Output of a DFT surrogate for possibly hypothetical materials.

Crystal; Functional; Unrelaxed work of separation [J/m²]
monolayer MoSSe (S side down) on Ir(110); ML-r2SCAN+rVV10; 1.93
ML GeS in contact with CuZn (110); ML-r2SCAN+rVV10; 0.93